glassy Si36.4Zr5O10.6N48.1 / ML-r²SCAN+rVV10 (remark: a learned potential made the glass) / Young's modulus of elasticity 209 GPa
glassy In-Zn-Zr-Ga-O (cation ratio In:Zn:Zr:Ga = 54:29:11:6) / ML-r²SCAN+rVV10 (remark: a learned potential made the glass) / Young's modulus of elasticity 107 GPa